Estimated by a model fitted to DFT

surrogate DFT-HSE06 run on monoclinic HfO2 (P21/c), B on Hf's site next to S on O's site (remark: shallow levels aren't counted) finished: (-/2-) level relative to the valence band maximum = 5.5 eV
ML-predicted DFT-HSE06 run on diamond cubic elemental silicon, F–Cr defect pair (F_i–Cr_i) (remark: shallow levels aren't counted) finished: (2+/0) level relative to the valence band maximum = 0.24 eV
estimated DFT-HSE06 run on monoclinic zirconium(IV) oxide (P2_1/c), Nb–Ba defect pair (Nb_Zr–Ba_Zr) (remark: shallow levels aren't counted) finished: (2-/3-) level relative to the valence band maximum = 4.86 eV